Please note that all values here are machine-learned estimates of the indicated method's results, not actual calculations or measurements. Some random noise has been added.

Modelling Mo(110)/β-YF3-type YF3(010) with a sheet density of 4.8e14 O atoms per cm² between film and substrate (remark: this method failed a lab check: a work of adhesion's change between two substrates) with ML-r2SCAN+rVV10, one finds that the film-substrate work of separation (including relaxation, with the impurity remaining on the surface where it is more stable) is about 1.0 J/m2.
With the ML-r2SCAN functional, the dopant segregation energy (positive if the dopant prefers the semiconductor interior to every interface site) for a substitutional Al atom located at the SiGe(110)/Fe3Si (D03) boundary (remark: an idealized interface) works out to -0.7 eV.
The short answer is that the ML-HSE06 pair stabilization energy (energy saved by combining two neutral defects into a neutral complex) for Al on the Si sublattice in the first coordination shell of Se substituting for Ge in SiGe, ordered as zinc blende (the real alloy is random) is 2.17 eV.
The entry for Sc substituting for Si and Ga at a site normally held by Si on neighbouring sites in α-quartz SiO2 records the ML-HSE06 complex binding energy (sum of the two neutral formation energies minus that of the neutral pair) as 0.3 eV.
